Approximate values from a learned model for known or invented materials (not simulated directly)

[ML-r2SCAN+rVV10 with HSE06 band edges] AlInN2(010) [wurtzite (10-10)]/Ta3N5(110) interface: valence offset (film less substrate) = -0.47 eV